Surrogate-model predictions

4H-SiC (space group P63mc), H on Si's site next to Sc on Si's site by ML-HSE06 -> association energy ((H_Si-Sc_Si)⁰ from H_Si⁰ + Sc_Si⁰, isolated defects minus complex) 1.58 eV
α-Al2O3 (space group R-3c, #167), Ba_Al-C_Al associate by ML-estimated HSE06 -> association energy ((Ba_Al-C_Al)⁶⁻ from Ba_Al⁻ + C_Al³⁻ + 2 e⁻, isolated defects minus complex) 1.52 eV
monoclinic HfO2, B_Hf-Ba_Hf associate by ML-HSE06 -> association energy (neutral pair from neutral constituents, isolated defects minus complex) 2.32 eV
monoclinic ZrO2 (space group P21/c), Sc on Zr's site next to interstitial Be by surrogate HSE06 -> association energy ((Sc_Zr-Be_i)⁺ from Sc_Zr⁻ + Be_i²⁺, isolated defects minus complex) 0.77 eV
wurtzite AlN (space group P63mc, #186), B_Al-Na_i associate by ML-estimated HSE06 -> association energy ((B_Al-Na_i)⁺ from B_Al⁰ + Na_i⁺, isolated defects minus complex) 0.46 eV
wurtzite GaN, F_i-Li_i associate by ML-estimated HSE06 -> association energy (Fermi level at the conduction band minimum, isolated defects minus complex) 0.91 eV
zinc-blende SiGe (space group F-43m, #216), B_Ge-Cu_i associate, an ordered alloy by ML-HSE06 -> association energy (Fermi level at the conduction band minimum, isolated defects minus complex) 0.32 eV
diamond cubic Si, P_Si-Cu_i associate by surrogate HSE06 -> association energy (Fermi level at the conduction band minimum, isolated defects minus complex) 0.45 eV
romarchite (SnO), H_i-N_i associate by ML-predicted HSE06 -> association energy (Fermi level at the valence band maximum, isolated defects minus complex) 0.59 eV
2H-MoS2 (space group P63/mmc, #194), Li_Mo-Se_S associate by estimated HSE06 -> association energy (Fermi level in the middle of the gap, isolated defects minus complex) 0.25 eV
bixbyite In2O3 (space group Ia-3, #206), La_In-O_i associate by surrogate HSE06 -> association energy ((La_In-O_i)⁰ from La_In⁰ + O_i⁰, isolated defects minus complex) 0.51 eV
anatase (TiO2), As_O-Sc_Ti associate by estimated HSE06 -> association energy ((As_O-Sc_Ti)⁰ from As_O⁺ + Sc_Ti⁻, isolated defects minus complex) 0.29 eV